| formula | symmetry | functional | result |
|---|---|---|---|
| Li8Ti12Ac32Cl | R-3m | ML-DFT-r2SCAN | states at Fermi level 0.88 per eV per atom |
| MoNi8InCd6 | P-4m2 | ML-r2SCAN+rVV10 | cohesive energy 3.46 eV/atom |
| Ba8Co2Pt3 | C2/m | ML-DFT-r2SCAN | rms Fermi velocity 2.49 ×10⁵ m/s |
| C8H8ClNO | Cc | ML-r2SCAN+rVV10 | hydrostatic bulk modulus 12 GPa |
| CoAlGe | I4mm | ML-DFT-r2SCAN | elastic constant (C11) 233 GPa |
| SrScPt2 | P4/mmm | ML-DFT-r2SCAN | highest phonon frequency 254 cm-1 |
| Y2IrO5 | P21/c | ML-DFT-r2SCAN | universal anisotropy index 0.88 |
| LiMo2Al | Ama2 | ML-DFT-r2SCAN | states at Fermi level 0.443 per eV per atom |
| YNiF8 | P2_1/m | ML-r2SCAN + SOC | valence spin splitting 0.00 meV |
| K2Cu3US5 | Cmcm | ML-DFT-r2SCAN | rms Fermi velocity 2.08 ×10⁵ m/s |
| LaAgTl2 | I4/mmm | ML-DFT-r2SCAN | hydrostatic bulk modulus 55 GPa |
| CoRu2Ga3 | P4/mmm | ML-DFT-r2SCAN | longitudinal sound speed 5.75 km/s |